Learned estimates of DFT results for materials that may not exist (not calculations):

formula  symmetry  theory  remark  ω<sub>max</sub>(Γ) [cm^-1]
InTi<sub>2</sub>VSe<sub>6</sub>  P-31m  ML-r2SCAN+rVV10  without LO-TO splitting  288
Mg<sub>3</sub>RhO<sub>6</sub>  R-3  ML-DFT-r2SCAN  without LO-TO splitting  711
Ca<sub>2</sub>MgGe<sub>2</sub>  Cmc2<sub>1</sub>  ML-r2SCAN+rVV10  without LO-TO splitting  275
AsTeI  R3m  ML-HSE06+D3  without LO-TO splitting  229
InGa<sub>5</sub>  F-43m  ML-DFT-r2SCAN  without LO-TO splitting  205
bismuth orthoborate  P2<sub>1</sub>3  ML-B3LYP  without LO-TO splitting  1342
ZrRuBi  F-43m  ML-DFT-r2SCAN  without LO-TO splitting  181
NaMn<sub>6</sub>TeCl<sub>13</sub>  P2/c  ML-r2SCAN+rVV10  without LO-TO splitting  292
Mg<sub>2</sub>S<sub>4</sub>O<sub>6</sub>·2H<sub>2</sub>O  C2  ML-DFT-r2SCAN  without LO-TO splitting  3533
Ag<sub>3</sub>HS<sub>2</sub>  R-3m  ML-r2SCANh  without LO-TO splitting  1387
PdSrF6  C2/m  ML-DFT-r2SCAN  without LO-TO splitting  618
MgAs<sub>2</sub>Se<sub>4</sub>  C2/m  ML-DFT-r2SCAN  without LO-TO splitting  280
Tl<sub>2</sub>Sc<sub>2</sub>PaS<sub>6</sub>  C2/m  ML-r2SCAN+rVV10  without LO-TO splitting  329
CsBe2BS4  Pmn21  ML-DFT-PBEsol  without LO-TO splitting  713
Sr<sub>4</sub>SnS<sub>5</sub>  I4  ML-r2SCAN+rVV10  without LO-TO splitting  231
LiSb<sub>3</sub>O<sub>8</sub>  C2/c  ML-DFT-r2SCAN  without LO-TO splitting  836
ZnBe<sub>3</sub>Se<sub>4</sub>  Cmme  ML-r2SCAN+rVV10  without LO-TO splitting  575
K<sub>2</sub>TeS<sub>2</sub>  Cmc2<sub>1</sub>  ML-r2SCAN+rVV10  without LO-TO splitting  324
K<sub>2</sub>ThCl<sub>6</sub>  P-62m  ML-DFT-r2SCAN  without LO-TO splitting  268
Y<sub>2</sub>VO<sub>6</sub>  C2/c  ML-DFT-r2SCAN  without LO-TO splitting  919
Sr<sub>3</sub>FeRhS<sub>6</sub>  R-3c  ML-r2SCAN+U  without LO-TO splitting  339
Sr2Si  Fm-3m  ML-DFT-r2SCAN  without LO-TO splitting  170
Sb<sub>4</sub>Se<sub>3</sub>S<sub>3</sub>  P2<sub>1</sub>/m  ML-r2SCAN+rVV10  without LO-TO splitting  316
Lu<sub>4</sub>N<sub>2</sub>O<sub>2</sub>S  Pban  ML-DFT-r2SCAN  without LO-TO splitting  703